Estimates from a network trained on simulations for possibly hypothetical materials (not simulated directly)

K2TlW2Mo2O12 [Pmm2] by ML-r2SCAN meta-GGA -> bulk modulus K 196 GPa
ordered KMg0.5Cd0.5P [P2_12_12], vacant P site (Va_P), in the growth environment that most promotes this defect by ML-r2SCAN with HSE06 band edges (remark: further charges may be stable) -> defect formation energy with EF halfway between the VBM and CBM 1.04 eV
K3TlSnS4 [P-43n] by ML-r2SCAN+rVV10 -> average electron effective mass 1.23 m₀
Na4GaAl2Ti3O12Br [Cc], (0 1 0) slab by ML-r2SCAN meta-GGA -> VBM depth below vacuum 5.94 eV